# Approximate values from a learned model for possibly hypothetical materials

orthorhombic Co2Mg2MoPt2V (space group Pmmm, orthorhombic) by ML-r²SCAN -> cohesive energy including spin-orbit coupling 4.43 eV per atom
orthorhombic Mn3Pt (space group Immm, orthorhombic) by ML-r²SCAN -> cohesive energy including spin-orbit coupling 4.25 eV per atom
orthorhombic Au3RhSc12 (space group Pmmm, orthorhombic) by ML-r²SCAN -> cohesive energy including spin-orbit coupling 4.57 eV per atom
monoclinic Ag2S6Ti2Zr (space group C2/m, monoclinic) by ML-r²SCAN -> cohesive energy including spin-orbit coupling 4.72 eV per atom